Estimated by a model fitted to DFT

Q: What does ML-estimated r²SCAN+rVV10 give for P6_3/mmc Be (0001) deposited on I-42d MgGeP2 (101) (remark: this method failed a lab check: work of separation)?
A: The interfacial work of separation is 1.21 J/m2.

Task: estimate the ML-estimated r²SCAN+rVV10 result for Fm-3m Ag(110) on Pm-3m BaNbO3(100).
Answer: interfacial work of separation 1.29 J/m2

Q: What does ML-estimated r²SCAN+rVV10 give for P6_3/mmc Re (0001) deposited on P2_1/c Pd7Se2 (10-1)?
A: The interfacial work of separation is 3.53 J/m2.

Q: What does ML-estimated r²SCAN+rVV10 give for Fm-3m InTe (111) deposited on F-43m ZnTe (110) (remark: this method failed a lab check: work of separation)?
A: The interfacial work of separation is 0.4 J/m2.

Task: estimate the ML-estimated r²SCAN+rVV10 result for R-3m PtCoO2 (0001) deposited on Cmcm Fe3Al2Si4 (010).
Answer: interfacial work of separation 5.54 J/m2

Task: estimate the ML-estimated r²SCAN+rVV10 result for Fm-3m Ag (100) deposited on P-42_1m BaTe3 (100) (remark: this method failed a lab check: work of separation).
Answer: interfacial work of separation 1.12 J/m2

Q: What does ML-estimated r²SCAN+rVV10 give for Fm-3m ThGe (100) deposited on P6_3/mmc Os (10-10)?
A: The interfacial work of separation is 4.34 J/m2.

Q: What does ML-estimated r²SCAN+rVV10 give for R-3m KPrTe2(0001) on Cmcm TlI(010)?
A: The interfacial work of separation is 0.3 J/m2.

Q: What does ML-estimated r²SCAN+rVV10 give for Pnma CuSbS2 (100) deposited on P6_3mc CdSe (11-20)?
A: The interfacial work of separation is 0.36 J/m2.

Q: What does ML-estimated r²SCAN+rVV10 give for Pnma HfSi (110) deposited on Pm-3m K3OI (110) (remark: this method failed a lab check: work of separation)?
A: The interfacial work of separation is 1.65 J/m2.

Q: What does ML-estimated r²SCAN+rVV10 give for I-42d AgGaTe2 (110) deposited on P-62m NaO (10-10)?
A: The interfacial work of separation is 0.99 J/m2.

Q: What does ML-estimated r²SCAN+rVV10 give for P6_3/m Sr3GaN3 (0001) deposited on Pnma GeS (100)?
A: The interfacial work of separation is 0.83 J/m2.